Estimated by a model fitted to DFT

With ML-estimated r2SCAN, we obtain for the As_C–V_C complex, q = +2 in 3C-SiC an activation energy for migration of 6.22 eV.
Calculations on one Sr atom in place of a host Zn atom next to an interstitial Ga atom in InGaZnO4 in P2/m (an ordered alloy) with ML-HSE06 (remark: shallow levels aren't counted) yield a +3/+1 thermodynamic level below the CBM of 0.37 eV.
Calculations on F substituting for O adjacent to a single Zn atom replacing Ge in quartz-type GeO2 with estimated HSE06 (remark: shallow levels aren't counted) yield a location of ε(+1/0) above the valence band edge of 1.16 eV.
Calculations on a complex of S substituting for Ge and interstitial Cr in diamond-cubic Ge in Fd-3m with ML-HSE06 yield a fixed-charge binding energy for S_Ge(0) + Cr_i(+1) → S_Ge–Cr_i(+1) of 1.27 eV.
With ML-estimated HSE06, we obtain for a single C atom replacing O directly beside Cu substituting for Hf in monoclinic HfO2 (remark: shallow levels aren't counted) a position of the +4/+3 level above the VBM of 1.63 eV.
Calculations on S migration by the interstitial mechanism in SnO2 in P42/mnm (rutile, charge 0) with ML-estimated r2SCAN yield a migration enthalpy of 0.71 eV.
Calculations on a complex of an Ag atom occupying a W site and Ta at a W site in bulk 2H-WS2 with ML-estimated HSE06 yield a Fermi-level-dependent binding energy at the conduction band's bottom of -1.02 eV.
Calculations on vacancy-mediated Sr diffusion in AlN in P63mc (wurtzite, on Al's site, paired with a vacancy of Al, charge -4) with estimated HSE06 yield an energy barrier for diffusion (excluding formation) of 2.88 eV.
Calculations on a complex of substitutional Y on the Zr site and Sb on the Zr sublattice at nearest-neighbour separation in HfZrO4 in Pc (an ordered alloy) with ML-HSE06 yield a fixed-charge binding energy for Sb_Zr(+1) + Y_Zr(0) → Sb_Zr–Y_Zr(+1) of 0.12 eV.
Calculations on In on Zr's site next to interstitial Ni in monoclinic ZrO2 with ML-predicted HSE06 yield a binding energy (positive if they attract) (In_Zr(-1) + Ni_i(+2) → In_Zr–Ni_i(+1)) of 0.75 eV.
With ML-predicted HSE06, we obtain for the first-neighbour pair formed by a vacancy on the Sr sublattice and C substituting for O in tetragonal SrTiO3 in I4/mcm (remark: shallow levels aren't counted) a thermodynamic charge transition level (+4/+2) from the valence band of 2.02 eV.
Calculations on Ta substituting In and migrating via a In vacancy [-3] in In2O3 (bixbyite) with estimated HSE06 yield a diffusion barrier of 2.78 eV.
With ML-estimated HSE06, we obtain for B at a site normally held by Zr and the Mg-on-Si substitution side by side in zircon-type ZrSiO4 (remark: shallow levels aren't counted) a transition level above valence band (+2/+1) of 0.26 eV.
With ML-HSE06, we obtain for Nb migration by the vacancy mechanism in GaP in F-43m (zinc-blende, on Ga's site, paired with a vacancy of Ga, charge -1) a rate-limiting migration barrier of 2.31 eV.
Calculations on In occupying one Hf site directly beside Zn on the Si sublattice in hafnon (HfSiO4) with surrogate HSE06 yield a binding energy for E_F pinned at the valence band's top of 0.25 eV.
With ML-HSE06, we obtain for interstitial Li adjacent to Be at an interstitial site in diamond (remark: shallow levels aren't counted) a +1/0 charge-state transition energy above the VBM of 4.08 eV.